{"compound": "Ca3In2S6", "space_group": "R3, rhombohedral", "method": "ML-r2SCAN", "hole polaron binding [meV]": 107}
{"compound": "Sr2MgTe3", "space_group": "C2, monoclinic", "method": "ML-r2SCAN+rVV10 and r2SCAN", "hole polaron binding [meV]": 40}
{"compound": "MgInAsS", "space_group": "R3m, rhombohedral", "method": "ML-r2SCAN", "hole polaron binding [meV]": 25.5}
{"compound": "weberite-type Y3TaO7", "space_group": "C222_1, orthorhombic", "method": "ML-r2SCAN", "hole polaron binding [meV]": 297}
{"compound": "CsTbZnCdTe4", "space_group": "Cmcm, orthorhombic", "method": "ML-r2SCAN+rVV10 and r2SCAN", "hole polaron binding [meV]": 25.4}
{"compound": "KAlTe2", "space_group": "Pmn21", "method": "ML-r2SCAN+rVV10 and r2SCAN", "hole polaron binding [meV]": 36}
{"compound": "KNdGeS4", "space_group": "P21", "method": "ML-r2SCAN+rVV10 and r2SCAN", "hole polaron binding [meV]": 84}
{"compound": "ordered ZnS0.25Se0.75", "space_group": "P-43m, cubic", "method": "ML-r2SCAN+rVV10 and r2SCAN", "hole polaron binding [meV]": 30}
{"compound": "Be2AsN3", "space_group": "Cmc2_1, orthorhombic", "method": "ML-r2SCAN", "hole polaron binding [meV]": 140}
{"compound": "Na16Nb2ON8", "space_group": "R-3", "method": "ML-r2SCAN", "hole polaron binding [meV]": 310}
{"compound": "BaSb2O4", "space_group": "P-42_1m, tetragonal", "method": "ML-r2SCAN", "hole polaron binding [meV]": 209}
{"compound": "La2ScSbO7", "space_group": "Pccn, orthorhombic", "method": "ML-r2SCAN", "hole polaron binding [meV]": 252}
{"compound": "Ba3Ca12Te10S5", "space_group": "I-42m", "method": "ML-r2SCAN+rVV10 and r2SCAN", "hole polaron binding [meV]": 55}
{"compound": "ordered Mg2.5Zn10.5GaSe14", "space_group": "Cm, monoclinic", "method": "ML-r2SCAN", "hole polaron binding [meV]": 41}
{"compound": "GdY15O24", "space_group": "C2, monoclinic", "method": "ML-r2SCAN", "hole polaron binding [meV]": 365}
{"compound": "CaMgSiS4", "space_group": "Pc, monoclinic", "method": "ML-r2SCAN+rVV10 and r2SCAN", "hole polaron binding [meV]": 112}
{"compound": "RaSiP2", "space_group": "C2/c, monoclinic", "method": "ML-r2SCAN", "hole polaron binding [meV]": 43}
{"compound": "Ho(OH)2Cl", "space_group": "P2_1/m, monoclinic", "method": "ML-r2SCAN+rVV10 and r2SCAN", "hole polaron binding [meV]": 222}
{"compound": "Li3O(NO2)", "space_group": "I4cm, tetragonal", "method": "ML-r2SCAN", "hole polaron binding [meV]": 331}
{"compound": "Y4As2S3", "space_group": "C2/m, monoclinic", "method": "ML-r2SCAN", "hole polaron binding [meV]": 34}
{"compound": "Ca3InSe4Br", "space_group": "I4/mcm, tetragonal", "method": "ML-r2SCAN+rVV10 and r2SCAN", "hole polaron binding [meV]": 63}
{"compound": "CsHfReN4", "space_group": "P-3, trigonal", "method": "ML-r2SCAN", "hole polaron binding [meV]": 176}
{"compound": "LaY3Ag4S8", "space_group": "I-42d", "method": "ML-r2SCAN+rVV10 and r2SCAN", "hole polaron binding [meV]": 51}
{"compound": "Y2ScSbO7", "space_group": "Imma, orthorhombic", "method": "ML-r2SCAN", "hole polaron binding [meV]": 235}
{"compound": "CaMgGe2S6", "space_group": "C2/c, monoclinic", "method": "ML-r2SCAN", "hole polaron binding [meV]": 75}
{"compound": "BeZn3Al4Sb4Te4", "space_group": "R3m, rhombohedral", "method": "ML-r2SCAN+rVV10 and r2SCAN", "hole polaron binding [meV]": 9.4}
{"compound": "Ag2MgIn4Te4Se4", "space_group": "P63mc", "method": "ML-r2SCAN+rVV10 and r2SCAN", "hole polaron binding [meV]": 18.6}
{"compound": "LiMg3AlTeSe4", "space_group": "R-3m", "method": "ML-r2SCAN+rVV10 and r2SCAN", "hole polaron binding [meV]": 73}
{"compound": "aluminum oxyfluoride", "space_group": "R-3, rhombohedral", "method": "ML-r2SCAN", "hole polaron binding [meV]": 493}
{"compound": "NaVP2S6", "space_group": "Fdd2, orthorhombic", "method": "ML-r2SCAN+rVV10 and r2SCAN", "hole polaron binding [meV]": 79}
{"compound": "Fr3Rb3CrCuO16", "space_group": "P2_1/m, monoclinic", "method": "ML-r2SCAN", "hole polaron binding [meV]": 209}
{"compound": "palladium dioxide", "space_group": "P2_12_12_1, orthorhombic", "method": "ML-r2SCAN", "hole polaron binding [meV]": 10.6}